{"formula": "monoclinic BaGd₆Cr₂SbIr₃O₂₈", "sg": "P2₁/c", "xc": "ML-r²SCAN", "electron effective mass [m_e]": 10.2}
{"formula": "IrHgBiO4", "sg": "Pccn", "xc": "ML-r²SCAN", "electron effective mass [m_e]": 0.68}
{"formula": "monoclinic AgAu(OH)₂", "sg": "C2", "xc": "ML-r²SCAN+rVV10", "electron effective mass [m_e]": 0.57}
{"formula": "monoclinic C₁₂H₂₁NO₂", "sg": "Cc", "xc": "ML-r²SCAN+rVV10", "electron effective mass [m_e]": 6.4}
{"formula": "monoclinic Cs₃Y₂Nb₄FeO₁₅", "sg": "P2₁", "xc": "ML-r²SCAN", "electron effective mass [m_e]": 2.8}
{"formula": "tetragonal LiMg₂AgAs₂", "sg": "I4̄2d", "xc": "ML-r²SCAN+rVV10", "electron effective mass [m_e]": 0.127}
{"formula": "tetragonal Tl₂GeIBr₃", "sg": "I4mm", "xc": "ML-r²SCAN+rVV10", "electron effective mass [m_e]": 0.235}
{"formula": "monoclinic Sr₃Ge₂O₇", "sg": "P2₁/c", "xc": "ML-r²SCAN", "electron effective mass [m_e]": 0.45}
{"formula": "orthorhombic Na₄Zn₈BO₃F₁₇", "sg": "Imm2", "xc": "ML-r²SCAN", "electron effective mass [m_e]": 0.51}
{"formula": "trigonal Fe₄IrRuBr₁₆", "sg": "P3̄1c", "xc": "ML-r²SCAN+U+rVV10", "electron effective mass [m_e]": 13.7}
{"formula": "monoclinic LiCu(IO₃)₃", "sg": "P2₁/c", "xc": "ML-r²SCAN", "electron effective mass [m_e]": 17.7}
{"formula": "hexagonal Na₂TiRu₃S₉", "sg": "P6₃/m", "xc": "ML-r²SCAN+rVV10", "electron effective mass [m_e]": 2.34}
{"formula": "monoclinic FrCsAs₈Br₂O₁₂", "sg": "Pc", "xc": "ML-r²SCAN+rVV10", "electron effective mass [m_e]": 1.56}
{"formula": "trigonal GeSb₂Br₂", "sg": "P3̄m1", "xc": "ML-r²SCAN+rVV10", "electron effective mass [m_e]": 0.240}
{"formula": "Ba2NaGaS4", "sg": "P21/m", "xc": "ML-r²SCAN", "electron effective mass [m_e]": 0.54}
{"formula": "rhombohedral BaSiF", "sg": "R3̄m", "xc": "ML-r²SCAN", "electron effective mass [m_e]": 0.46}
{"formula": "rhombohedral Cd₂P₂Se₆", "sg": "R3̄", "xc": "ML-r²SCAN+rVV10", "electron effective mass [m_e]": 0.212}
{"formula": "C9H16N2O7S", "sg": "P21", "xc": "ML-r²SCAN+rVV10", "electron effective mass [m_e]": 8.8}
{"formula": "monoclinic Zr₂Mn₇Co₃O₂₄", "sg": "C2/m", "xc": "ML-r²SCAN+U", "electron effective mass [m_e]": 5.5}
{"formula": "Ni2Al3CrO8", "sg": "R-3m", "xc": "ML-r²SCAN+U", "electron effective mass [m_e]": 6.8}
{"formula": "In8SnAs2Pd3Se14", "sg": "Cc", "xc": "ML-r²SCAN+rVV10", "electron effective mass [m_e]": 0.69}
{"formula": "Fe4AtCl3", "sg": "Cmm2", "xc": "ML-r²SCAN+rVV10", "electron effective mass [m_e]": 3.3}
{"formula": "1:2 ordered perovskite Ba₃MgTa₂O₉", "xc": "ML-r²SCAN", "electron effective mass [m_e]": 0.87}
{"formula": "hexagonal Ba₃AlN₃", "sg": "P6₃/m", "xc": "ML-r²SCAN", "electron effective mass [m_e]": 0.35}
{"formula": "monoclinic K₃Sr₂Li₄BO₉", "sg": "C2/m", "xc": "ML-r²SCAN", "electron effective mass [m_e]": 1.14}
{"formula": "monoclinic Zn₄Ca₆Ge₃Si₇N₂₀", "sg": "P2₁", "xc": "ML-HSE06 with spin-orbit coupling where it matters", "electron effective mass [m_e]": 0.42}
{"formula": "Cs2InBr5", "sg": "Pnma", "xc": "ML-r²SCAN+rVV10", "electron effective mass [m_e]": 0.61}
{"formula": "CuHg2GaTe4", "sg": "Pmn21", "xc": "ML-r²SCAN+rVV10", "electron effective mass [m_e]": 0.052}
{"formula": "monoclinic Sr₂TiZrO₆", "sg": "P2₁/c", "xc": "ML-r²SCAN+U", "electron effective mass [m_e]": 0.78}
{"formula": "BaSi2S5", "sg": "I-42m", "xc": "ML-r²SCAN", "electron effective mass [m_e]": 0.95}
{"formula": "Sr3Li2NdGeI3O15", "sg": "C2/m", "xc": "ML-r²SCAN", "electron effective mass [m_e]": 1.31}
{"formula": "RbCa2Mo2ReO12", "sg": "P2/c", "case": "carriers: electrons", "xc": "ML-HSE06 with spin-orbit coupling where it matters, over all directions", "electron effective mass [m_e]": 6.3}